Estimates, from a fitted model

Columns: ML-estimated band gap energy [eV]; ML-estimated thermal conductivity [W/(m K)]; ML-estimated Debye characteristic temperature [K]; ML-estimated bulk modulus B [gigapascals]
CsV₁.₂As₀.₈Br₃O₁₃ = 2.7, 1.09, 240, 21.9
BaMnCuS3 [Cmcm] = 1.3, 0.98, 270, 53
Rb₂NaInCl₆ = 4.6, 0.94, 200, 21.2
Mg₂Al₃CrO₈ = 4.1, 6.3, 790, 192
NaGdP4O12 = 7.2, 2.59, 450, 67
tetragonal AgSb₂S₄ [I4̄2d] = 1.7, 0.69, 170, 25.7
SmSc₀.₉Al₀.₁O₃ = 5.6, 2.64, 520, 177
CaMgAs₂O₇ = 5.4, 3.42, 470, 95
(NH₄)₂SiBr₆ = 4.7, 0.91, 180, 12.2
Mn₃In₆P₂Pb₃Se₂₀ = 1.7, 0.78, 170, 32.1
Cu₃AgV₂O₆ = 1.6, 1.56, 320, 99
cubic Mg₀.₉₄₈₂Hg₀.₀₅₁₈Te [F4̄3m] = 2.9, 3.13, 190, 39.3
Cs₂SeBr₆ = 2.2, 0.498, 130, 14.1
Al₀.₄B₀.₆N = 6.0, 40.0, 1200, 261
Cs₆MgSi₄As₆Sb₂ = 1.3, 0.78, 160, 21.3
Ba₂.₈₈Sr₀.₁₂GeO = 0.58, 0.52, 210, 43.4
Ba₂ScGaS₁.₅Te₃.₅ = 1.3, 0.74, 200, 36.3
Cd₃As₃P = 0.79, 1.02, 210, 55
Hg₀.₉₂Cd₀.₀₈Cr₂S₄ = 1.4, 2.48, 250, 94
RbV(CuSe2)2 [Ama2] = 1.2, 0.98, 190, 25.1
Al₃CuTe₅ = 2.1, 3.70, 220, 42.3
Fe₀.₂₅Ca₀.₇₅I₂ = 3.6, 0.94, 130, 16.4
Sb₂SeSn₂Te₄ = 0.51, 0.479, 170, 36.6
Zn0.46Hg0.54Se = 0.74, 1.08, 180, 56